According to ML-r²SCAN, Ti8VSe2 (Immm) has a largest spin moment within a sphere of 0.76 μB.

According to ML-r²SCAN, orthorhombic intermetallic CaU7V8Ru32 (Pmmm, orthorhombic) has a largest spin moment within a sphere of 0.87 μB.

According to ML-r²SCAN, YV2Zn4 (I4/mmm) has a largest spin moment within a sphere of 1.81 μB.

According to ML-r²SCAN, MoMn2Au (P1) has a largest spin moment within a sphere of 3.59 μB.